Rough figures, taken from calculations and perturbed at random

Crystal	Space group	System	Functional	Remark	Result
HfO2	Pca21	Al migration by the interstitial mechanism, polar orthorhombic, charge +3	approximate HSE06	1 of the search's elastic bands or relaxations gave no result, which could hide a lower path	migration energy along [0 0 1] 2.38 eV
α-Al2O3	-	(N(O) + Zn(Al)) complex	approximate HSE06	-	trap level Et − Ev (0/-) 1.59 eV